- interface of GaSb with In0.8125Al0.1875As on AlSb(001): ML-HSE06 + SOC (remark: this method failed a lab check) hole barrier from the first layer into the second 0.57 eV
- orthorhombic BaAl2HgGeTe6 [Pmn2_1, No. 31]: ML-r2SCAN+rVV10 (remark: without LO-TO splitting) highest zone-center phonon frequency 361 cm-1
- TiAl (101) on top of MoSi-ended Mo3Si (001) (A15 type): ML-r2SCAN+rVV10 (remark: this method failed a lab check) work of separation 3.86 J/m²
- InNiSi [I41md]: ML-r2SCAN meta-GGA phonon-limited resistivity at 300 K 16.7 μΩ cm
- orthorhombic BaSbF7 [Imma, No. 74]: ML-HSE06 hybrid DFT estimated band gap 6.38 eV
- monoclinic Ca6SeS5 [C2/m, No. 12], S on the Se site, in the growth limit that most favours this defect: ML-r2SCAN with HSE06 band edges (remark: further charges may be stable) formation energy with Fermi level in mid gap -0.09 eV
- monoclinic Ni8Ca2Ge [C2/m, No. 12]: ML-r2SCAN meta-GGA plasma frequency 2.95 eV
- cubic La3Au3In4 [I-43d, No. 220]: ML-r2SCAN+rVV10 estimated band gap 0.00 eV